Estimated by a model fitted to DFT

At the estimated r²SCAN+rVV10 level, YFeO$_3$ (001) [Pnma] with a GdScO$_3$ (001) [Pnma] overlayer shows a work of separation of 3.51 J/m².
At the estimated r²SCAN+rVV10 level, YPt$_2$ (111) [Fd$\bar{3}$m] with a Nb$_5$N$_6$ (0001) [P6$_3$/mcm] overlayer shows a work of separation of 4.02 J/m².